Estimated by a model fitted to DFT

hexagonal Hf5Al3N(0001)/rhombohedral thallium bismuth sulfide (0001) by surrogate r²SCAN+rVV10 (remark: this method failed a lab check: work of separation) => work of separation 1.97 J/m²
hexagonal rhenium(10-10)/rhombohedral HgIn(01-12) by surrogate r²SCAN+rVV10 => work of separation 2.69 J/m²
tetragonal Ba2Nb5O9(001)/rhombohedral germanium telluride (11-20) by surrogate r²SCAN+rVV10 (remark: this method failed a lab check: work of separation) => work of separation 1.02 J/m²
tetragonal InGaP2(100) [zincblende (110)]/hexagonal molybdenum disulfide (0001) by surrogate r²SCAN+rVV10 => work of separation 0.28 J/m²
Ta(110) on SrO(001) (rock salt structure) by surrogate r²SCAN+rVV10 (remark: this method failed a lab check: a work of adhesion's change between two substrates) => work of separation 1.29 J/m²
antimony(0001) on top of yttrium orthosilicate (001) by surrogate r²SCAN+rVV10 (remark: this method failed a lab check: a work of adhesion's change between two substrates) => work of separation 0.39 J/m²
orthorhombic Ca3VN3(001)/tetragonal Ca3BN3(110) by surrogate r²SCAN+rVV10 => work of separation 1.79 J/m²
cubic zinc selenide (110)/orthorhombic calcium titanate (100) by surrogate r²SCAN+rVV10 => work of separation 1.04 J/m²
orthorhombic IrGe(001)/spinel cobalt(II,III) oxide (100) by surrogate r²SCAN+rVV10 (remark: this method failed a lab check: work of separation) => work of separation 2.68 J/m²
AuCu3-type TmIn3(100)/orthorhombic magnesium tetraboride (101) by surrogate r²SCAN+rVV10 (remark: this method failed a lab check: work of separation) => work of separation 2.33 J/m²
hexagonal LaCu2(0001)/tetragonal hafnium oxide (101) by surrogate r²SCAN+rVV10 (remark: this method failed a lab check: work of separation) => work of separation 1.36 J/m²
P63/mmc PtSn(10-10) on Fm-3m Pt(110) by surrogate r²SCAN+rVV10 => work of separation 3.57 J/m²
rhombohedral B13C2(01-12)/orthorhombic La3TaO7(100) by surrogate r²SCAN+rVV10 (remark: this method failed a lab check: work of separation) => work of separation 1.85 J/m²
P213 RhSi(100) on P63/mmc Tb(0001) by surrogate r²SCAN+rVV10 => work of separation 3.68 J/m²
rhombohedral arsenic(0001)/palmierite-type strontium orthovanadate (0001) by surrogate r²SCAN+rVV10 (remark: this method failed a lab check: work of separation) => work of separation 0.34 J/m²
tetragonal RuIn3(101)/orthorhombic bismuth indate (010) by surrogate r²SCAN+rVV10 => work of separation 1.14 J/m²